Predictions of a model fitted to DFT for real and hypothetical materials (not calculations)

NaLi3V4O12 (C2, monoclinic) | ML-DFT (r2SCAN) | optical dielectric constant calculated with r2SCAN: 3.36